Estimated by a model fitted to DFT

[estimated r²SCAN+rVV10] cubic LaMg (100)/hexagonal Hf5Si3 (0001) interface: W_sep = 2.5 J/m2
[estimated r²SCAN+rVV10] tetragonal CoGa3 (111)/cubic TmTl (111) interface: W_sep = 2.5 J/m2
[estimated r²SCAN+rVV10] R-3c TeO3(11-20) on P42/mnm GeO2(100): W_sep = 2.3 J/m2
[estimated r²SCAN+rVV10] monoclinic Pd7Se2 (10-1)/orthorhombic Bi2GeO5 (100) interface (remark: this method failed a lab check: work of separation): W_sep = 1.2 J/m2